Machine-learning estimates for materials that may not exist (not simulated directly):

| compound | space group | theory | remark | result |
|---|---|---|---|---|
| TbFe2O2(1 0 3) | I4/mmm | ML-r2SCAN | - | surface energy 1.1 J/m2 |
| GaAs0.25P0.75/In0.125Al0.875As on InP(001) | - | ML-HSE06 + SOC | this method failed a lab check | electron barrier from the first layer into the second 0.3 eV |